Estimates for ideal, clean interfaces

crystal, theory, remark, interfacial work of separation [J m-2]
NiB(010) grown on AuI(001), ML-r2SCAN+rVV10, this method failed a lab check: work of separation, 0.6
Fe(111) grown on Ba2Nb5O9(001), ML-r2SCAN+rVV10, -, 2.04
WB2(0001) grown on Sr3BiN(100), ML-r2SCAN+rVV10, this method failed a lab check: work of separation, 1.9
cubic GeTe(110) grown on BiOI(001), ML-r2SCAN+rVV10, -, 0.31
Fm-3m NaF(100) on Pnma Cd2GeAs4(001), ML-r2SCAN+rVV10, -, 0.22
Fm-3m ErAs(100) on Pm-3m SrMg(100), ML-r2SCAN+rVV10, -, 1.45
Nb4N5(001) grown on BAs(100), ML-r2SCAN+rVV10, this method failed a lab check: work of separation, 2.4
PtGe2(101) grown on LuMg(110), ML-r2SCAN+rVV10, -, 3.12
Fe(110) grown on ZrIr3(100), ML-r2SCAN+rVV10, -, 5.02
CuAu(101)/Mg-terminated KMgF3(001) (cubic perovskite structure) interface, ML-r2SCAN+rVV10, this method failed a lab check: a work of adhesion's change between two substrates, 0.53
TiAl(101) grown on AgLaOS(001), ML-r2SCAN+rVV10, this method failed a lab check: work of separation, 1.92
LaMg3(100) grown on cubic LaAlO3(110), ML-r2SCAN+rVV10, this method failed a lab check: work of separation, 1.29